non-crystalline Ge₁₇As₉Se₇₄ (at.%) by ML-r2SCAN+rVV10 (remark: a learned potential made the glass) => ΔEf -0.09 eV atom⁻¹
amorphous Sn57Ge18Fe15Bi10 oxide by ML-r2SCAN+rVV10 (remark: a learned potential made the glass) => ΔEf -1.75 eV atom⁻¹